Surrogate-model predictions

zinc-blende ZnTe, Coᵢ migration, 2+ charge state by estimated r2SCAN -> migration barrier 0.44 eV
wurtzite GaN [P63mc], Si on Ga's site next to a vacancy of N by ML-predicted HSE06 -> binding energy (> 0 is attractive) for Si_Ga• + v_N••• → (Si_Ga-v_N)•••• -1.58 eV
4H-silicon carbide, interstitial vanadium diffusion, neutral charge state by ML-predicted r2SCAN -> migration barrier 2.81 eV
rock-salt titanium nitride, vacancy-assisted diffusion of substitutional I on Ti sites by ML-predicted r2SCAN -> migration barrier 4 eV
zinc-blende CdTe [F-43m], Mn on Cd's site next to a vacancy of Te by ML-HSE06 -> binding energy (> 0 is attractive) for p-type limit, E_F = E_v 0.04 eV
zinc-blende GaAs [F-43m], B on Ga's site next to Zr on Ga's site by ML-estimated HSE06 -> binding energy (> 0 is attractive) for B_Ga× + Zr_Ga• → (B_Ga-Zr_Ga)• 0.03 eV
sinoite (disilicon dinitride oxide), Ga_Si–Se_O complex by estimated HSE06 -> binding energy (> 0 is attractive) for Ga_Si′ + Se_O× → (Ga_Si-Se_O)′ 0.22 eV
alpha-alumina [#167], B_Al–Cl_O complex by estimated HSE06 (remark: shallow levels aren't counted) -> trap level E_t − E_v (2+/1+) 0.41 eV
AlN [P63mc], C migration by the interstitial mechanism, wurtzite, charge +4 by ML-estimated r2SCAN -> migration barrier 2.06 eV
monoclinic hafnium oxide [#14], La_Hf–Oᵢ complex by ML-HSE06 (remark: shallow levels aren't counted) -> trap level E_t − E_v (1+/0) 1.22 eV
alpha-quartz SiO2 [P3221], C on Si's site next to interstitial vanadium (V, which isn't a vacancy) by estimated HSE06 -> binding energy (> 0 is attractive) for neutral pair from neutral constituents 1.84 eV
beta-silicon nitride, Crᵢ–Naᵢ complex by surrogate HSE06 (remark: shallow levels aren't counted) -> trap depth E_c − E_t (2+/1+) 3.16 eV
InGaZnO4 [P2/m], Nb on Zn's site next to interstitial F, an ordered alloy by ML-predicted HSE06 (remark: shallow levels aren't counted) -> trap level E_t − E_v (1+/0) 2.92 eV
wurtzite beryllium oxide, Tiᵢ migration, 3+ charge state by surrogate HSE06 -> migration barrier 1.91 eV
CaF2 [Fm-3m], As on F's site next to Ba on Ca's site by ML-estimated HSE06 (remark: shallow levels aren't counted) -> trap level E_t − E_v (3+/2+) 2.43 eV
HfZrO4 [Pc], C on O's site next to interstitial Be, an ordered alloy by surrogate HSE06 -> binding energy (> 0 is attractive) for C_O× + Beᵢ•• → (C_O-Beᵢ)•• 1.13 eV